Machine-learning estimates:

Within ML-r2SCAN, SiZrO4 (11-1) [C2/c] is found to have an ionization potential of 6.8 eV.
Nb2Ba3O8 (10-11) [R-3m] was studied in ML-r2SCAN, where its ionization potential equals 4.9 eV.
Within ML-r2SCAN+rVV10, the (110) surface of RbRa2RhF8 [P-42m] is found to have an ionization potential of 4.6 eV.
C12H14N2O3 (221) [P-1] was studied in ML-r2SCAN, where its ionization potential equals 5.4 eV.